Learned estimates of DFT results for possibly hypothetical materials (not simulated directly):

Al0.9375Ga0.0625As/Si on Ge(110)
functional: ML-HSE06+SOC
remark: this method failed a lab check
hole barrier from the first layer into the second: -0.45 eV

Si/Si0.84375Ge0.125Sn0.03125 on Si0.75Ge0.25(001)
functional: ML-HSE06+SOC
remark: this method failed a lab check
hole barrier from the first layer into the second: -0.14 eV

Ga0.75In0.25As/Al0.5Ga0.5As0.75Sb0.25 heterojunction on a (001) GaP substrate
functional: ML-HSE06+SOC
remark: this method failed a lab check
hole barrier from the first layer into the second: -0.07 eV

Al0.4375Ga0.5625As/In0.3125Al0.6875As on In0.5Al0.25Ga0.25As0.3125P0.6875(001)
functional: ML-HSE06+SOC
remark: this method failed a lab check
hole barrier from the first layer into the second: 0.11 eV

Zn0.875Hg0.125Se/Sn0.03125Ge0.96875 heterojunction on a (110) Ge substrate
functional: ML-HSE06+SOC
remark: this method failed a lab check
hole barrier from the first layer into the second: -1.35 eV

Al0.0625Ga0.9375P/Si0.09375Ge0.90625 on AlAs(110)
functional: ML-HSE06+SOC
remark: this method failed a lab check
hole barrier from the first layer into the second: -0.90 eV

InAs/Cd0.4375Mg0.5625S0.8125Se0.1875 heterojunction on a (001) GaAs substrate
functional: ML-HSE06+SOC
remark: this method failed a lab check
hole barrier from the first layer into the second: 1.98 eV

AlAs/Al0.875Ga0.125As0.6875Sb0.3125 heterojunction on a (001) GaAs substrate
functional: ML-HSE06+SOC
remark: this method failed a lab check
hole barrier from the first layer into the second: -0.70 eV